A fitted model's guesses for real and hypothetical materials (not simulated directly):

Ni$_{2}$B(101)–Re(0001) interface; ML-r2SCAN+rVV10; vertical distance across the interface 1.80 Å